Surrogate-model predictions

Nb2Se3(10-1)/TaON(100) junction by ML-r²SCAN+rVV10 (remark: this method failed a lab check: work of separation) => work of separation 0.54 J/m^2
TaN(11-20) (P-62m)/CuAlSe2(101) junction by ML-r²SCAN+rVV10 (remark: this method failed a lab check: work of separation) => work of separation 0.9 J/m^2
Ir3Si(001)/HfSe3(001) junction by ML-r²SCAN+rVV10 (remark: this method failed a lab check: work of separation) => work of separation 1.6 J/m^2
NbP(001)/NiF2(100) junction by ML-r²SCAN+rVV10 (remark: this method failed a lab check: work of separation) => work of separation 1.32 J/m^2